These calculated values have been blurred a little, so none is exact

| Formula | Space group | System | Theory | Remark | Result |
|---|---|---|---|---|---|
| monoclinic HfO₂ | - | Sc atom occupying a Hf lattice site next to a S atom occupying an O lattice site | approximate HSE06 | S_O–Sc_Hf(+5) may not be converged; a level of S_O–Sc_Hf may be missing | E(+5/+3) - E_VBM 1.22 eV |
| monoclinic HfZrO₄ | Pc | Mg atom occupying a Hf lattice site next to a F atom occupying an O lattice site, chemically ordered alloy | approximate HSE06 | - | association energy for E_F at midgap (energy released on pairing) 0.82 eV |
| Si-I | - | substitutional N next to substitutional Bi | approximate HSE06 | - | association energy for neutral pair from neutral constituents (energy released on pairing) 1.94 eV |
| zincblende GaAs | F4̄3m | Zn atom occupying a Ga lattice site next to a Cu atom occupying a Ga lattice site | approximate HSE06 | - | association energy for neutral pair from neutral constituents (energy released on pairing) -0.26 eV |
| low quartz (SiO₂) | - | Na in an interstitial position next to a C atom occupying a Si lattice site | approximate HSE06 | the host may rearrange around C_Si–Na_i(-1); the host may rearrange around C_Si–Na_i(-2); some electrons of C_Si–Na_i(-2) may be the host's own; C_Si–Na_i can rearrange into a lower defect | E(-1/-2) - E_VBM 8.09 eV |
| wurtzite GaN | P63mc | C on N's site next to C on N's site | approximate HSE06 | C_N–C_N(+4) may not be converged; the host may rearrange around C_N–C_N(+4) | E(+4/+2) - E_VBM 0.12 eV |
| α-quartz GeO₂ | P3₁21 | vanadium interstitial migration, 2+ charge state, unpaired electrons: 3 | approximate HSE06 | - | migration energy along [0 0 1] 0.33 eV |
| rutile SnO₂ | - | O vacancy defect next to an Al atom occupying a Sn lattice site | approximate HSE06 | - | association energy for E_F at midgap (energy released on pairing) 1.21 eV |
| beta-Ga₂O₃ | - | Zn atom occupying a Ga lattice site next to a Li atom occupying a Ga lattice site | approximate HSE06 | - | association energy for Li_Ga⁻¹ + Zn_Ga⁻¹ → (Li_Ga-Zn_Ga)⁻² (energy released on pairing) -0.4 eV |
| wurtzite AlN | - | native N interstitial next to a B atom occupying an Al lattice site | approximate HSE06 | - | association energy for B_Al⁰ + Nᵢ⁺¹ → (B_Al-Nᵢ)⁺¹ (energy released on pairing) 1.09 eV |
| c-BN | - | B vacancy defect next to a C atom occupying a N lattice site | approximate HSE06 | C_N–v_B can rearrange into a lower defect | E(-1/-2) - E_VBM 2.84 eV |
| β-Si₃N₄ | - | Mg atom occupying a Si lattice site next to a Mg atom occupying a Si lattice site | approximate HSE06 | the host may rearrange around Mg_Si–Mg_Si(0) | association energy for Mg_Si⁰ + Mg_Si⁰ → (Mg_Si-Mg_Si)⁰ (energy released on pairing) 1.33 eV |
| tetragonal SrTiO₃ | - | H in an interstitial position next to an Al atom occupying a Ti lattice site | approximate HSE06 | sensitive to the host's soft mode; the perfect host can distort, which the reference lacks | association energy for neutral pair from neutral constituents (energy released on pairing) 3.46 eV |
| cubic BAs | F4̄3m | C atom occupying an As lattice site next to an As-on-B antisite defect | approximate HSE06 | As_B–C_As(+1) can rearrange into a lower defect; As_B–C_As(0) can rearrange into a lower defect; As_B–C_As can rearrange into a lower defect | E(+1/0) - E_VBM 0.84 eV |
| bixbyite In2O3 | Ia-3 | C on O's site next to Ge on In's site | approximate HSE06 | the host may rearrange around C_O–Ge_In(+5); C_O–Ge_In(+5) may not be converged; C_O(+6) may not be converged | association energy for E_F at midgap (energy released on pairing) -0.31 eV |
| cubic MgO | Fm3̄m | Ga atom occupying a Mg lattice site next to a B atom occupying a Mg lattice site | approximate HSE06 | - | association energy for B_Mg⁺¹ + Ga_Mg⁺¹ → (B_Mg-Ga_Mg)⁺² (energy released on pairing) -0.04 eV |
| orthorhombic Si₂N₂O | Cmc2₁ | N vacancy defect next to an Al atom occupying a Si lattice site | approximate HSE06 | Al_Si–v_N(+2) can rearrange into a lower defect; Al_Si–v_N can rearrange into a lower defect | E_CBM - E(+2/0) 6.05 eV |
| 4H-SiC | - | C vacancy defect next to a B atom occupying a Si lattice site | approximate HSE06 | - | association energy for B_Si⁻¹ + Vac_C⁺² → (B_Si-Vac_C)⁺¹ (energy released on pairing) 2.23 eV |
| sapphire (Al₂O₃) | - | Zr atom occupying an Al lattice site next to a C atom occupying an O lattice site | approximate HSE06 | C_O–Zr_Al(-3) has rearranged away from the named sites; the host may rearrange around C_O–Zr_Al(-3) | association energy for C_O⁻² + Zr_Al⁻¹ → (C_O-Zr_Al)⁻³ (energy released on pairing) 0.06 eV |
| zincblende GaP | - | S atom occupying a P lattice site next to an O atom occupying a P lattice site | approximate HSE06 | - | association energy for O_P⁺¹ + S_P⁺¹ → (O_P-S_P)⁺² (energy released on pairing) -0.07 eV |
| anatase TiO₂ | I4₁/amd | Ti-vacancy-assisted migration of Ti-site Hf, 4- charge state | approximate HSE06 | The r2SCAN search in 216 sites also met a path whose top is at only about 2.3 eV | migration energy in the (1 0 1̄) plane 2.91 eV |
| monoclinic ZrO₂ | - | Ti atom occupying a Zr lattice site next to a N atom occupying an O lattice site | approximate HSE06 | - | E(-1/-2) - E_VBM 3.96 eV |
| 2H-MoS₂ | P6₃/mmc | H in an interstitial position next to a P atom occupying a S lattice site | approximate HSE06 | - | association energy for neutral pair from neutral constituents (energy released on pairing) 2.37 eV |
| rhombohedral YOF | R3̄m | Y-vacancy-assisted migration of Y-site Fe, 3- charge state, unpaired electrons: 5 | approximate r²SCAN | - | migration energy in the (0 0 1) plane 3.09 eV |